Output of a DFT surrogate for possibly hypothetical materials (not first-principles results)

According to ML-HSE06, Rb3NaZr4Co6O16 in C2/m, monoclinic has a predicted band gap of 3.66 eV.